At the ML-HSE06 with spin–orbit coupling level, AlAs/In<sub>0.5</sub>Al<sub>0.3125</sub>Ga<sub>0.1875</sub>As grown on AlP<sub>0.375</sub>Sb<sub>0.625</sub>(110) (remark: this method failed a lab check) shows a hole barrier from the first layer into the second of -0.24 eV.
At the ML-HSE06 with spin–orbit coupling level, In0.6875Al0.3125As0.9375Sb0.0625/InAs on GaSb(110) (remark: this method failed a lab check) shows a hole barrier from the first layer into the second of 0.00 eV.
At the ML-HSE06 with spin–orbit coupling level, In<sub>0.75</sub>Al<sub>0.1875</sub>Ga<sub>0.0625</sub>As/In<sub>x</sub>Ga<sub>1−x</sub>As (x = 0.8125) grown on In<sub>0.0625</sub>Ga<sub>0.9375</sub>Sb(001) (remark: this method failed a lab check) shows a hole barrier from the first layer into the second of -0.08 eV.
At the ML-HSE06 with spin–orbit coupling level, In<sub>x</sub>Ga<sub>1−x</sub>As (x = 0.375)/AlAs<sub>1−x</sub>Sb<sub>x</sub> (x = 0.4375) grown on InP(001) (remark: this method failed a lab check) shows a hole barrier from the first layer into the second of 0.13 eV.
At the ML-HSE06 with spin–orbit coupling level, In<sub>0.1875</sub>Ga<sub>0.8125</sub>As<sub>0.6875</sub>Sb<sub>0.3125</sub>/GaAs<sub>1−x</sub>Sb<sub>x</sub> (x = 0.25) grown on InP(001) (remark: this method failed a lab check) shows a hole barrier from the first layer into the second of 0.00 eV.
According to ML-HSE06 with spin–orbit coupling, In<sub>0.875</sub>Ga<sub>0.125</sub>As<sub>0.375</sub>P<sub>0.625</sub>/Al<sub>x</sub>Ga<sub>1−x</sub>Sb (x = 0.1875) grown on InP(110) (remark: this method failed a lab check) has a hole barrier from the first layer into the second of -1.03 eV.
At the ML-HSE06 with spin–orbit coupling level, ZnS0.875Te0.125/ZnS0.25Se0.625Te0.125 on Si(001) (remark: this method failed a lab check) shows a hole barrier from the first layer into the second of -0.34 eV.
At the ML-HSE06 with spin–orbit coupling level, AlSb/Cd<sub>x</sub>Mg<sub>1−x</sub>Te (x = 0.5) grown on CdTe(001) (remark: this method failed a lab check) shows a hole barrier from the first layer into the second of 0.87 eV.
According to ML-HSE06 with spin–orbit coupling, GaSb/In0.5Al0.5As0.75Sb0.25 on GaAs(001) (remark: this method failed a lab check) has a hole barrier from the first layer into the second of 0.84 eV.
According to ML-HSE06 with spin–orbit coupling, Cd0.625Mg0.375S/Ge on InP(001) (remark: this method failed a lab check) has a hole barrier from the first layer into the second of -2.19 eV.
According to ML-HSE06 with spin–orbit coupling, In0.125Ga0.875As0.1875P0.8125/In0.4375Al0.5Ga0.0625P on AlSb(001) (remark: this method failed a lab check) has a hole barrier from the first layer into the second of 0.43 eV.
According to ML-HSE06 with spin–orbit coupling, MgS<sub>0.4375</sub>Se<sub>0.4375</sub>Te<sub>0.125</sub>/CdSe grown on GaSb(110) (remark: this method failed a lab check) has a hole barrier from the first layer into the second of -0.37 eV.
According to ML-HSE06 with spin–orbit coupling, InAs<sub>1−x</sub>Sb<sub>x</sub> (x = 0.125)/AlAs<sub>1−x</sub>Sb<sub>x</sub> (x = 0.5) grown on InP(001) (remark: this method failed a lab check) has a hole barrier from the first layer into the second of 0.37 eV.
According to ML-HSE06 with spin–orbit coupling, MgS<sub>1−x</sub>Se<sub>x</sub> (x = 0.8125)/In<sub>0.375</sub>Al<sub>0.625</sub>As<sub>0.5625</sub>Sb<sub>0.4375</sub> grown on Zn<sub>0.4375</sub>Mg<sub>0.5625</sub>Se(001) (remark: this method failed a lab check) has a hole barrier from the first layer into the second of -2.27 eV.
According to ML-HSE06 with spin–orbit coupling, AlAs/In<sub>0.25</sub>Al<sub>0.25</sub>Ga<sub>0.5</sub>As<sub>0.8125</sub>Sb<sub>0.1875</sub> grown on AlAs<sub>0.8125</sub>P<sub>0.1875</sub>(110) (remark: this method failed a lab check) has a hole barrier from the first layer into the second of -0.91 eV.
According to ML-HSE06 with spin–orbit coupling, Al<sub>x</sub>Ga<sub>1−x</sub>As (x = 0.1875)/GaAs grown on ZnSe(001) (remark: this method failed a lab check) has a hole barrier from the first layer into the second of -0.12 eV.
At the ML-HSE06 with spin–orbit coupling level, In<sub>0.3125</sub>Ga<sub>0.6875</sub>As<sub>0.375</sub>P<sub>0.625</sub>/In<sub>x</sub>Al<sub>1−x</sub>P (x = 0.625) grown on GaAs(001) (remark: this method failed a lab check) shows a hole barrier from the first layer into the second of 0.37 eV.
At the ML-HSE06 with spin–orbit coupling level, GaAs/GaAs<sub>1−x</sub>P<sub>x</sub> (x = 0.0625) grown on GaAs<sub>0.25</sub>P<sub>0.75</sub>(110) (remark: this method failed a lab check) shows a hole barrier from the first layer into the second of 0.04 eV.
According to ML-HSE06 with spin–orbit coupling, Zn<sub>0.3125</sub>Cd<sub>0.25</sub>Mg<sub>0.4375</sub>Se/CdS<sub>1−x</sub>Se<sub>x</sub> (x = 0.375) grown on InP(001) (remark: this method failed a lab check) has a hole barrier from the first layer into the second of -0.04 eV.
According to ML-HSE06 with spin–orbit coupling, AlP/In<sub>0.4375</sub>Al<sub>0.5625</sub>As<sub>0.25</sub>P<sub>0.75</sub> grown on AlAs<sub>0.8125</sub>P<sub>0.1875</sub>(001) (remark: this method failed a lab check) has a hole barrier from the first layer into the second of -0.31 eV.
According to ML-HSE06 with spin–orbit coupling, In<sub>x</sub>Al<sub>1−x</sub>As (x = 0.625)/In<sub>0.875</sub>Ga<sub>0.125</sub>As<sub>0.25</sub>P<sub>0.75</sub> grown on GaSb(001) (remark: this method failed a lab check) has a hole barrier from the first layer into the second of 0.04 eV.
At the ML-HSE06 with spin–orbit coupling level, AlAs/Al<sub>0.625</sub>Ga<sub>0.375</sub>As<sub>0.625</sub>P<sub>0.375</sub> grown on Ge(110) (remark: this method failed a lab check) shows a hole barrier from the first layer into the second of -0.09 eV.
At the ML-HSE06 with spin–orbit coupling level, In<sub>0.75</sub>Al<sub>0.25</sub>As<sub>0.875</sub>Sb<sub>0.125</sub>/InAs<sub>1−x</sub>Sb<sub>x</sub> (x = 0.0625) grown on GaSb(110) (remark: this method failed a lab check) shows a hole barrier from the first layer into the second of -0.03 eV.
According to ML-HSE06 with spin–orbit coupling, Al0.75Ga0.25P/Al0.5625Ga0.4375P on AlAs0.875Sb0.125(110) (remark: this method failed a lab check) has a hole barrier from the first layer into the second of -0.11 eV.